Surrogate-model predictions

## indium phosphide InP, migration of the N interstitial, -3 charge state
ML-estimated r2SCAN meta-GGA results
migration barrier: 1.6 eV

## La2O3 (space group P-3m1), As migration by the vacancy mechanism, hexagonal, on O's site, paired with a vacancy of O, charge -1
ML-HSE06 hybrid DFT results
migration barrier: 2.93 eV

## BAs (space group F-43m), I migration by the interstitial mechanism, zinc-blende, charge -1
ML-predicted r2SCAN meta-GGA results
migration barrier: 1.66 eV

## zinc oxide ZnO, complex of interstitial Be and Si replacing Zn
ML-predicted HSE06 hybrid DFT results
binding energy Eb for neutral pair from neutral constituents (> 0 is attractive): -0.72 eV

## tetragonal SrTiO3, complex of Sn replacing Ti and Sc replacing Ti
ML-predicted HSE06 hybrid DFT results
binding energy Eb for (Sc(Ti)-Sn(Ti))^{-1} from Sc(Ti)^{-1} + Sn(Ti)^{0} (> 0 is attractive): -0.19 eV

## ZrSiO4 (space group I41/amd, tetragonal), complex of Fe replacing Si and Be replacing Zr
surrogate HSE06 hybrid DFT results
remark: shallow levels aren't counted
(+2/+1) double donor level above the valence band: 0.21 eV

## Si, complex of substitutional Pd and substitutional Be
surrogate HSE06 hybrid DFT results
binding energy Eb for Fermi energy at mid-gap (> 0 is attractive): 1.22 eV

## HfO2 (space group Pca21), Cu on Hf's site next to N on O's site
estimated HSE06 hybrid DFT results
remark: shallow levels aren't counted
(0/-2) transition level above the valence band: 2.61 eV

## m-ZrO2, complex of Te replacing O and Te replacing O
estimated HSE06 hybrid DFT results
remark: shallow levels aren't counted
(+6/+4) transition level below the conduction band: 4.4 eV

## hafnium zirconium oxide HfZrO4 (space group Pc, monoclinic), complex of interstitial Cu and As replacing O, ordered alloy
ML-estimated HSE06 hybrid DFT results
remark: shallow levels aren't counted
(0/-2) transition level above the valence band: 4.91 eV

## h-BN (space group P63/mmc), interstitial B next to interstitial Cu
surrogate HSE06 hybrid DFT results
binding energy Eb for neutral pair from neutral constituents (> 0 is attractive): 3.7 eV

## rhombohedral LaAlO3 (space group R-3c), Ca on La's site next to W on La's site
ML-estimated HSE06 hybrid DFT results
remark: shallow levels aren't counted
(0/-1) acceptor level above the valence band: 4.21 eV